## Fe5Pd4Zn (P4/mmm)
ML-r²SCAN results
interband ε2 at 1.5 eV: 23.1

## Zn10Ti3O16 (R-3m)
ML-r²SCAN+U results
transverse wave speed cT: 3.18 km s⁻¹

## PuI2F (R3m)
ML-r²SCAN shifted to the HSE06 gap results
limiting efficiency of a 0.5-micrometre-thick solar cell based on the direct absorption spectrum: 6.7 %

## ScPdSb (F-43m)
ML-r²SCAN results
highest polar longitudinal optical phonon frequency: 233 cm^-1